Surrogate-model predictions for possibly hypothetical materials.

According to ML-r2SCAN meta-GGA, the (010) monoclinic AlCaO4Y surface (space group P2_1/m, no. 11) has a specific surface energy of 1.1 J/m².
According to ML-r2SCAN meta-GGA, the (0001) surface of Cs2O (space group P-3m1) has a specific surface energy of 0.0 J/m².
According to ML-r2SCAN meta-GGA, the (010) surface of Ca2Pd8As (space group Amm2) has a specific surface energy of 1.3 J/m².
At the ML-DFT-LDA level, the (112) surface of Hg2TeS (space group P-4m2) shows a specific surface energy of 0.3 J/m².